# Approximate values from a learned model for materials that may not exist (not simulated directly)

With an ML model of a dielectric-dependent hybrid + SOC, we obtain for the β-Al0.5Ga1.5O3/β-Al0.75In0.25GaO3 heterojunction grown on β-Al0.75Ga1.25O3(001) (remark: this method failed a lab check) a conduction band discontinuity ΔE_c (positive if higher in β-Al0.75In0.25GaO3) of 0.0 eV. Calculations on the VB/Si(110) interface with ML-r²SCAN with HSE06 band edges (remark: this method failed a lab check) yield an n-SBH of 0.5 eV. Calculations on CuPN2(101) with a Pt(100) overlayer with ML-r²SCAN+rVV10 with HSE06 band edges (remark: this method failed a lab check) yield an n-SBH of 2.1 eV. Calculations on amorphous C63Al37 oxide with ML-r2SCAN meta-GGA (remark: a learned potential made the glass) yield a dielectric constant κ (static) of 4.9. Calculations on Ag2ScAlO4 (silver scandium aluminum oxide) (#82) with ML-r²SCAN+rVV10 (remark: without LO-TO splitting) yield a highest-frequency Γ mode without LO–TO splitting of 773 cm^-1. With ML-r2SCAN meta-GGA, we obtain for Bi in dilute solid solution in hcp caesium a solution energy relative to the elemental solute of -0.5 eV. Calculations on Ir substituting for Ca in Ca2SnO4 (dicalcium stannate) (#55) with ML-DD-RSH-CAM (remark: further charges may be stable) yield a (0/−1) acceptor level above the valence band of 5.5 eV. Calculations on C substituting for Se in ordered CdTe0.75Se0.25 (#215) with ML-r²SCAN+rVV10 with HSE06 band edges (remark: further charges may be stable) yield a (0/−1) acceptor level above the valence band of 0.5 eV. Calculations on C7H4FeBi2O6 (R-3m) with ML-r²SCAN+rVV10 yield an electron effective mass m* of 1.8 mₑ. With ML-r2SCAN meta-GGA, we obtain for intermetallic IrNi2In (#194) a predicted band gap E_g of 0.0 eV. Calculations on La2MgHfO6 (lanthanum magnesium hafnium oxide) (#14) with ML-r2SCAN meta-GGA yield a static k value of 26. With ML-r2SCAN meta-GGA, we obtain for Sm6WO12 (samarium tungsten oxide) (#121) a ΔH_f of -3.5 eV per atom. With ML-r²SCAN+rVV10 with HSE06 band edges, we obtain for interstitial Zn in Ca2ZnBi2 (P21/c) (remark: further charges may be stable) a (+1/0) donor level above the valence band of 0.2 eV. With ML-r²SCAN and r²SCAN+rVV10, we obtain for RbLaSe2 (R-3m) an electronic part of the relative permittivity (ε_el) of 4.8. With ML-r2SCAN meta-GGA, we obtain for RaSn2F6 (radium tin fluoride) (#15) (remark: without LO-TO splitting) a highest-frequency Γ mode without LO–TO splitting of 456 cm^-1. With ML-r2SCAN meta-GGA, we obtain for the (10-1) surface of MgAu2HfO4 (P2/m) a surface energy of 0.9 J m⁻².